Surrogate-model predictions

According to ML-estimated r2SCAN+rVV10, the Cu3Sn(021)/cubic GeTe(111) interface (remark: this method failed a lab check: work of separation) has a work of separation of 0.94 J/m².

According to ML-estimated r2SCAN+rVV10, the fcc Co(111)/Ta3N5(001) interface (remark: this method failed a lab check: work of separation) has a work of separation of 2.24 J/m².

According to ML-estimated r2SCAN+rVV10, I41/amd TiO2(112) on Cmcm Ta3N5(110) has a work of separation of 1.09 J/m².

According to ML-estimated r2SCAN+rVV10, an Al3Sc(111) coating on Al-terminated AlB2(0001) (aluminium diboride type) (remark: this method has passed no lab check, and failed one on pairs that react) has a work of separation of 2.24 J/m².

According to ML-estimated r2SCAN+rVV10, the Nb5N6(10-10)/monoclinic BiVO4(010) interface (remark: this method failed a lab check: work of separation) has a work of separation of 2.84 J/m².

According to ML-estimated r2SCAN+rVV10, I4/m Nb21S8(110) on F-43m CuCl(110) (remark: this method failed a lab check: work of separation) has a work of separation of 2.5 J/m².

At the ML-estimated r2SCAN+rVV10 level, I4/mcm Hf2Si(101) on Pm-3m LiTl(100) shows a work of separation of 2.12 J/m².

According to ML-estimated r2SCAN+rVV10, the Mo2C(010)/PtGe(101) interface has a work of separation of 3.38 J/m².